- monoclinic Li9Ca6Al2Sb8As in C2: ML-r²SCAN+rVV10 stiffness matrix element C13 21 GPa
- rhombohedral BaFeTi(PO4)3 in R3c: ML-r²SCAN+U shifted to the HSE06 gap V-number 24
- BeGeP2 in I-42d, (001) surface, from the bulk band edges: ML-HSE06 hybrid DFT electron affinity χ 4.3 eV
- cubic MgScCoPt in F-43m: ML-r2SCAN meta-GGA imaginary dielectric function ε2 (interband only) at 2 eV 20
- YAsP4 in P21/m: ML-r²SCAN+SOC spin splitting of the valence band 0.0 meV
- C13H13ClN2OS in P-1: ML-r²SCAN+rVV10 DOS effective mass m*_DOS (holes) 9 m₀
- orthorhombic Y7ZrTi2Ir8Pd8Rh2 in Cmmm: ML-r2SCAN meta-GGA RMS Fermi velocity 4.5 ×10⁵ m/s
- rhombohedral Be3Al6Cd10Te14S8 in R-3m, temp. 300 K: ML-r²SCAN+rVV10 lattice thermal conductivity κL for 100 nm grains 1.4 W/(m·K)
- tetragonal SrPdCu3 in I4mm: ML-r2SCAN meta-GGA imaginary dielectric function ε2 (interband only) at 0.5 eV 47
- Ga2GeTe in I-42d, at 300 K: ML-r2SCAN meta-GGA heat capacity at constant volume (Cv) 1.5 MJ/(m³ K)
- monoclinic SrGeHfO5 in C2/c, temp. 300 K: ML-r2SCAN meta-GGA heat-capacity-weighted anharmonic linewidth-to-frequency ratio in percent 3.4
- hexagonal SrCo2Ga9 in P63/mcm: ML-r2SCAN meta-GGA lattice vibrational free energy at 1000 K -410 meV/atom
- CaCrB4 in Cmmm: ML-r2SCAN meta-GGA elastic modulus (E) 394 GPa
- orthorhombic Zr2SiAsS2 in Cmcm: ML-r²SCAN+rVV10 R(450 nm) 43 %
- monoclinic NdCuAg in C2/m: ML-r2SCAN meta-GGA (remark: 4f levels left out) predicted band gap with SOC 0.0 eV
- monoclinic ZnGa2TeSe3 in P2/m, temp. 300 K: ML-r2SCAN meta-GGA κ-weighted median phonon relaxation time 35 ps